Zr3Ta4Sn4 in P-421m
functional: ML-r2SCAN meta-GGA
reflectance (450 nm): 48 %

monoclinic La6Y4Sc2Cu3Pd in P2, No. 3
functional: ML-r2SCAN meta-GGA
reflectance (450 nm): 56 %

GeAg5Al7 in Imm2
functional: ML-r2SCAN meta-GGA
reflectance (450 nm): 73 %

MgHf3Pd4 in Pm
functional: ML-r2SCAN meta-GGA
reflectance (450 nm): 42 %